README: all listed values are machine-learned estimates of what the stated method would give and should not be cited as calculations or measurements. Some random noise has been added.

Evaluating the segregation energy (best interface site versus semiconductor bulk, negative values favour pile-up) for interstitial Na at the interface that SiGe(001) forms with ZrVSi (remark: an idealized interface) with ML-estimated r2SCAN gives -0.4 eV.
For the Y3Si5/SiGe(001) interface with one Mn atom in an interstitial position (remark: an idealized interface), the energy of segregation (dopant at the optimal interface site minus dopant in the semiconductor) at the ML-estimated r2SCAN level of theory is about -2.2 eV.
What does ML-estimated r2SCAN+rVV10 give for the work of adhesion (energy per area to part the interface into relaxed surfaces, leaving the impurity where the energy is lower) of the Ru(0001)/MgO(110) (rock salt structure) interface after the addition of 9.6 atoms of S per square nanometre (remark: this method failed a lab check: a work of adhesion's change between two substrates)? 0.7 J/m².
ML-estimated r2SCAN predicts the dopant segregation energy (best interface site relative to the semiconductor interior, negative if the interface is preferred) for substitutional N on the Ge site in the interfacial region of Cr/Ge(111) (remark: an idealized interface) to be -3.7 eV.
The ML-estimated HSE06 functional places the pair binding strength (energy by which the neutral pair lies below its separate neutral constituents) for Pd at an interstitial site paired with a single O vacancy at nearest-neighbour distance in ZrO2 at 2.8 eV.
In the ML-estimated r2SCAN description of interstitial C where PdGe meets Si(001) (remark: an idealized interface), the segregation energy (best interface site versus semiconductor bulk, negative values favour pile-up) is -1.5 eV.
Entry for a complex of Ni substituting for In and an extra Cl atom between lattice sites at nearest-neighbour separation in InGaAs2: ML-estimated HSE06 defect-pair binding energy (all species neutral, positive for attraction) = 0.11 eV.
The table lists the ML-estimated HSE06 interstitial detachment energy (cost of moving the added interstitial far from the cluster, all species neutral) for the Zn interstitial added to a single Ge2V defect in silicon as 5.1 eV.
For a single As atom replacing Si and Au at a site normally held by Ge side by side in SiGe, ordered as zinc blende (the real alloy is random) (remark: all defects neutral), the pair binding energy expected from ML-estimated HSE06 is about 1.4 eV.
For the complex formed when one Al atom in an interstitial position joins a vacant site bordered by three In in substitutional positions in silicon, ML-estimated HSE06 gives the sequential binding energy (energy with which the preformed neutral cluster holds one further neutral interstitial) as 2.1 eV.
